Surrogate-model predictions

Within ML-estimated hybrid DFT (HSE06), the Niᵢ–Al_Hf complex in hafnium oxide (HfO₂) (#29) is found to have a pair binding energy for (Al_Hf–Niᵢ)× formed from Al_Hf′ + Niᵢ• (> 0 is attractive) of 1.05 eV.